Rough figures, taken from calculations and perturbed at random

## baddeleyite (zirconia), substitutional C impurity at the O site adjacent to a substitutional C impurity at the O site
approximate HSE06 hybrid DFT results
remark: C_O–C_O(+6) may not be converged; a level of C_O–C_O may be missing
(4+/6+) CTL above the VBM: 2.08 eV

## diamond cubic silicon, N interstitial adjacent to a C interstitial
approximate HSE06 hybrid DFT results
Eb (C_i (q = 0) + N_i (q = 0) -> (C_i-N_i) (q = 0), positive if bound): 3.45 eV

## corundum (alumina), substitutional C impurity at the Al site adjacent to a substitutional C impurity at the Al site
approximate HSE06 hybrid DFT results
remark: C_Al–C_Al(-4) may not be converged; C_Al–C_Al(-6) may not be converged
(6−/4−) CTL above the VBM: 7.15 eV

## 4H-silicon carbide (space group P6_3mc), diffusion of interstitial Sn, doubly positive
approximate r2SCAN meta-GGA results
(0 0 1) in-plane migration barrier: 3.87 eV

## zinc-blende aluminum arsenide, H interstitial adjacent to a substitutional Be impurity at the Al site
approximate HSE06 hybrid DFT results
remark: Be_Al–H_i(-2) is lower with its parts further apart
(2−/0) CTL above the VBM: 1.43 eV

## HfSiO4 (space group I41/amd), Al on Si's site next to interstitial H
approximate HSE06 hybrid DFT results
(0/1+) CTL above the VBM: 0.34 eV

## sinoite (disilicon dinitride oxide), antisite O on the N sublattice adjacent to a substitutional Al impurity at the Si site
approximate HSE06 hybrid DFT results
(0/1+) CTL above the VBM: -0.13 eV

## α-gallium nitride, substitutional Ge impurity at the Ga site adjacent to a substitutional B impurity at the Ga site
approximate HSE06 hybrid DFT results
Eb (B_Ga (q = 0) + Ge_Ga (q = +1) -> (B_Ga-Ge_Ga) (q = +1), positive if bound): 0.07 eV

## wurtzite zinc oxide (space group P6_3mc), diffusion of interstitial Ti, net charge +4
approximate r2SCAN meta-GGA results
remark: In r2SCAN a form with the displaced host atom further from the guest, or the host further rearranged, lies up to 0.5 eV below the lowest compact form
(0 0 1) in-plane migration barrier: 1.43 eV

## MgO (space group Fm-3m), Li on Mg's site next to Sc on Mg's site
approximate HSE06 hybrid DFT results
Eb (Li_Mg (q = -1) + Sc_Mg (q = +1) -> (Li_Mg-Sc_Mg) (q = 0), positive if bound): -0.07 eV

## carbon (C) (space group Fd-3m), substitutional P atom adjacent to a substitutional P atom
approximate HSE06 hybrid DFT results
Eb (P_C (q = +1) + P_C (q = +1) -> (P_C-P_C) (q = +2), positive if bound): -2.45 eV

## monoclinic gallium oxide, substitutional Hf impurity at the Ga site adjacent to a substitutional Fe impurity at the Ga site
approximate HSE06 hybrid DFT results
Eb (Fe_Ga (q = 0) + Hf_Ga (q = +1) -> (Fe_Ga-Hf_Ga) (q = +1), positive if bound): 0.13 eV

## monoclinic hafnium oxide, interstitial O adjacent to a substitutional W impurity at the Hf site
approximate HSE06 hybrid DFT results
remark: W_Hf–O_i(-2) is lower with its parts further apart; the host may rearrange around W_Hf–O_i(-3)
(3−/2−) CTL above the VBM: 4.31 eV

## diamond-cubic Ge (space group Fd-3m), B on Ge's site next to Sn on Ge's site
approximate HSE06 hybrid DFT results
Eb (B_Ge (q = -1) + Sn_Ge (q = 0) -> (B_Ge-Sn_Ge) (q = -1), positive if bound): 0.12 eV

## WSe2 (space group P63/mmc), C migration by the interstitial mechanism, bulk 2H, charge 0
approximate r2SCAN meta-GGA results
(0 0 1) in-plane migration barrier: 1.31 eV

## quartz (silica) (space group P3_221), substitutional Ge impurity at the Si site adjacent to a substitutional F impurity at the O site
approximate HSE06 hybrid DFT results
Eb (F_O (q = +1) + Ge_Si (q = 0) -> (F_O-Ge_Si) (q = +1), positive if bound): 0.19 eV

## rhombohedral lanthanum aluminate (space group R-3c), diffusion of interstitial S, doubly positive
approximate HSE06 hybrid DFT results
migration energy (Em) parallel to [1 2 -1]: 2.04 eV

## In2O3 (space group Ia-3), Ge migration by the vacancy mechanism, bixbyite, on In's site, paired with a vacancy of In, charge -2
approximate r2SCAN meta-GGA results
3D migration barrier: 2.7 eV

## w-aluminum nitride, substitutional Mg impurity at the Al site adjacent to a substitutional Mg impurity at the Al site
approximate HSE06 hybrid DFT results
(1−/0) CTL above the VBM: 0.65 eV

## zinc-blende ZnSe (space group F-43m), In on Zn's site next to Li on Zn's site
approximate HSE06 hybrid DFT results
Eb (Fermi energy at the valence band edge, positive if bound): 0.11 eV

## beta-Si3N4 (space group P63/m), Hf on Si's site next to a vacancy of N
approximate HSE06 hybrid DFT results
Eb (Fermi energy at mid-gap, positive if bound): 2.13 eV

## garnet YAG (space group Ia-3d), O-vacancy-assisted migration of O-site S, doubly positive
approximate r2SCAN meta-GGA results
3D migration barrier: 2.93 eV

## hexagonal lanthanum oxide (space group P-3m1), diffusion of interstitial Zn, net charge 0
approximate r2SCAN meta-GGA results
(0 0 1) in-plane migration barrier: 0.49 eV

## rutile titanium dioxide (space group P4_2/mnm), Ti-vacancy-assisted migration of Ti-site Ge, net charge -4
approximate r2SCAN meta-GGA results
migration energy (Em) parallel to [0 0 1]: 2.07 eV

## InGaZnO4 (space group P2/m), vacancy of In next to interstitial H, an ordered alloy
approximate HSE06 hybrid DFT results
remark: v_In–H_i(+2) can rearrange into a lower defect; the host may rearrange around v_In–H_i(+2); the host may rearrange around v_In(0)
Eb (Vac_In (q = 0) + H_i (q = +1) + h⁺ -> (Vac_In-H_i) (q = +2), positive if bound): 2.2 eV

## 2H-molybdenum disulfide, substitutional P impurity at the S site adjacent to a substitutional N impurity at the S site
approximate HSE06 hybrid DFT results
Eb (N_S (q = 0) + P_S (q = -1) + h⁺ -> (N_S-P_S) (q = 0), positive if bound): 0.32 eV

## ordered Hf0.5Zr0.5O2 (space group Pc), substitutional N impurity at the O site adjacent to a substitutional La impurity at the Zr site, an ordered alloy
approximate HSE06 hybrid DFT results
(2−/0) CTL above the VBM: 2.34 eV

## fluorite calcium fluoride, H interstitial adjacent to a substitutional La impurity at the Ca site
approximate HSE06 hybrid DFT results
Eb (La_Ca (q = +1) + H_i (q = -1) -> (La_Ca-H_i) (q = 0), positive if bound): 1.15 eV

## zinc-blende ZnTe, Te vacancy defect adjacent to a substitutional N impurity at the Te site
approximate HSE06 hybrid DFT results
remark: N_Te–v_Te can rearrange into a lower defect; v_Te can rearrange into a lower defect
Eb (N_Te (q = -1) + Vac_Te (q = +2) -> (N_Te-Vac_Te) (q = +1), positive if bound): 0.67 eV

## cubic boron arsenide, H interstitial adjacent to a B vacancy defect
approximate HSE06 hybrid DFT results
Eb (Fermi energy at the valence band edge, positive if bound): 2.03 eV

## cubic scandium oxide, substitutional N impurity at the O site adjacent to a substitutional F impurity at the O site
approximate HSE06 hybrid DFT results
(2+/3+) CTL above the VBM: 1.43 eV

## orthorhombic yttrium fluoride (space group Pnma), diffusion of interstitial Ti, net charge +4
approximate r2SCAN meta-GGA results
migration energy (Em) parallel to [0 1 0]: 1.08 eV